These calculated values have been blurred a little, so none is exact.

The metastable trap depth Ec − Et (3+/2+) obtained with approximate hybrid DFT (HSE06) for the complex formed by nitrogen replacing oxygen and a vacant oxygen site in HZO (Pc, an ordered alloy) (remark: a level of N_O–v_O may be missing) is 3.18 eV.
System: a (11-21) grain boundary in Ru with C in hole 1; functional: approximate r2SCAN (Ansatz, on a learned potential's structure, mesh ang: 32); ΔE_seg per defect: about -0.72 eV.
Within the approximate hybrid DFT (HSE06) approximation, the migration barrier for 3D percolation for carbon hopping between interstitial positions in gallium arsenide (net charge 0, unpaired electrons: 2) (remark: The search reached its limit of time before it had tried every likely hop, so a lower path is likelier than usual; If the spin changes on the way, to 0 unpaired electrons, the barrier in r2SCAN could be as low as 0.86 eV; If the spin changes on the way, to 0 unpaired electrons, the barrier in HSE06 could be as low as 0.87 eV) takes the value about 1.02 eV.
Within the approximate hybrid DFT (HSE06) approximation, the relative energy for Ga-site substitution in the fourth In0.5Ga0.5As atomic layer (main interface site = 0) for Sn in place of Al, Ga or In at the interface of In0.5Al0.5As on In0.5Ga0.5As(001) (1.44×10¹⁴ per cm²) takes the value about 0.0 eV.
The Gibbs free energy of grain boundary segregation obtained with approximate DFT (r2SCAN) for the Sr impurity in W at T = 850 K is -3.01 eV.
According to approximate hybrid DFT (HSE06), the trap depth Ec − Et (3-/4-) for the complex formed by germanium replacing aluminum and zirconium replacing aluminum in sapphire (alumina) (remark: some electrons of Ge_Al–Zr_Al(-3) may be the host's own; some electrons of Ge_Al–Zr_Al(-4) may be the host's own; Ge_Al–Zr_Al(-4) may not be converged; the host may rearrange around Ge_Al–Zr_Al(-4)) equals -0.30 eV.
This section concerns Cu migration by the vacancy mechanism in Ru (P63/mmc, hcp, on Ru's site, paired with a vacancy of Ru), whose E_form(vacancy) in approximate DFT (r2SCAN) is 3.1 eV.
Question: For the complex formed by magnesium replacing silicon and interstitial copper in low quartz (silica) (remark: the host may rearrange around Mg_Si–Cu_i(-3); Mg_Si–Cu_i(-3) may not be converged; Mg_Si–Cu_i can rearrange into a lower defect), what is the trap level Et − Ev (1-/3-) in approximate DFT (r2SCAN)? Answer: about 6.87 eV.
Entry for Ca on Zr's site next to Ti on Zr's site in monoclinic ZrO2 (P21/c): approximate hybrid DFT (HSE06) trap depth Ec − Et (2-/3-) = 1.16 eV.
Entry for 1L-PtO2/1L-WSi2N4 (remark: this method failed a lab check: barrier for holes): approximate r2SCAN+rVV10 with HSE06 band edges valence-band offset (bottom layer minus the top layer) = about 2.43 eV.
According to approximate r2SCAN+rVV10 with HSE06 band edges, the valence-band offset (bottom layer minus the top layer) for 1L-BiOI/1L-HfS2 (remark: this method failed a lab check: barrier for holes) equals 0.07 eV.
Method: approximate hybrid DFT (HSE06); property: Eb (> 0 is attractive) for F_O[1+] + Va_N[1-] ⇌ (F_O-Va_N)[0]; structure: the complex formed by fluorine replacing oxygen and a vacant nitrogen site in sinoite (disilicon dinitride oxide) (remark: F_O–v_N(0) can rearrange into a lower defect; F_O–v_N can rearrange into a lower defect; v_N can rearrange into a lower defect); value: about 2.1 eV.
The approximate hybrid DFT (HSE06) functional places the energy for Ge-site substitution in the second atomic layer of Ge with respect to the main interfacial site for aluminum replacing germanium or silicon at the interface of Si0.5Ge0.5 grown on (001)-oriented germanium (1.55×10¹⁴ per cm²) (remark: the alloy is an ordered stand-in) at about 0.0 eV.
Entry for a film of tetragonal BaAu2O4 (100) on hexagonal NaO (0001): approximate r2SCAN+rVV10 with HSE06 band edges conduction-band offset (film minus the substrate) = -0.68 eV.
For F on O's site next to a vacancy of O in HfO2 (Pca21), the Eb (> 0 is attractive) for F_O[1+] + Va_O[1+] ⇌ (F_O-Va_O)[2+] at the approximate PBE0 level of theory is about -0.02 eV.
The approximate DFT (r2SCAN) energy difference ΔE (Ga site in the 2nd Al0.25Ga0.75N atomic plane minus main interfacial site) for Fe in place of Al or Ga at the interface of Al0.25Ga0.75N on GaN(0001) (2.85×10¹⁴ per cm²) is 0.0 eV.
For Bi in place of Ge or Si at the interface of Si0.75Ge0.25 on Si(110) (1.19×10¹⁴ per cm²) (remark: the alloy is an ordered stand-in), the dopant energy at the interface relative to that in bulk Si0.75Ge0.25 expected from approximate hybrid DFT (HSE06) is -0.03 eV.
